Learned estimates of DFT results for real and hypothetical materials:

When amorphous Si65Y23Mg12 oxide is calculated with ML-r2SCAN+rVV10 (remark: a learned potential made the glass), the density ρ is 3.15 g/cm3.

When amorphous 81.7MgO-18.3Al2O3 (mol%) is calculated with ML-r2SCAN+rVV10 (remark: a learned potential made the glass), the density ρ is 2.99 g/cm3.

We ran ML-r2SCAN+rVV10 on amorphous Hf42Sn13Te16Se29 (remark: a learned potential made the glass) and found that its density ρ is 9.14 g/cm3.

When amorphous Sn60Ge24Ni9Si7 oxide is calculated with ML-r2SCAN+rVV10 (remark: a learned potential made the glass), the density ρ is 5.67 g/cm3.

We ran ML-r2SCAN+rVV10 on a-Si51Ge20S29 (remark: a learned potential made the glass) and found that its density ρ is 3.03 g/cm3.

We ran ML-r2SCAN+rVV10 on a-As46Ge17Se37 (remark: a learned potential made the glass) and found that its density ρ is 4.53 g/cm3.

When Fe66Co22Hf12 metallic glass is calculated with ML-r2SCAN meta-GGA (remark: a learned potential made the glass), the density ρ is 9.22 g/cm3.

We ran ML-r2SCAN+rVV10 on amorphous Ge34Sb20Ta29Se17 (remark: a learned potential made the glass) and found that its density ρ is 8.37 g/cm3.

When amorphous 70Al2O3-30Ta2O5 (mol%) is calculated with ML-r2SCAN+rVV10 (remark: a learned potential made the glass), the density ρ is 5.15 g/cm3.

We ran ML-r2SCAN+rVV10 on a-Sb71Te29 (remark: a learned potential made the glass) and found that its density ρ is 6.09 g/cm3.

When amorphous Sn44Ga36Zn20 oxide is calculated with ML-r2SCAN+rVV10 (remark: a learned potential made the glass), the density ρ is 6.05 g/cm3.

When amorphous Pd14La78Se8 is calculated with ML-r2SCAN+rVV10 (remark: a learned potential made the glass), the density ρ is 6.42 g/cm3.

We ran ML-r2SCAN meta-GGA on amorphous Fe65B15O9Mo11 (remark: a learned potential made the glass) and found that its density ρ is 7.49 g/cm3.

We ran ML-r2SCAN+rVV10 on amorphous 68WO3-25HfO2-7SiO2 (mol%) (remark: a learned potential made the glass) and found that its density ρ is 5.77 g/cm3.

We ran ML-r2SCAN+rVV10 on a-La0.88Hf0.12O0.7N0.573 (remark: a learned potential made the glass) and found that its density ρ is 6.47 g/cm3.

We ran ML-r2SCAN+rVV10 on amorphous 78SnO2-16.5In2O3-5.5Ga2O3 (mol%) (remark: a learned potential made the glass) and found that its density ρ is 6.59 g/cm3.